Task: estimate the ML-r²SCAN result for an amorphous SiO₂/HfO₂ gate stack with 75% Pa–25% Mg oxide dipole layer (remark: a learned potential made the glass; this method failed a lab check; the HfO2 is largely crystalline).
Answer: shift in threshold voltage -0.195 V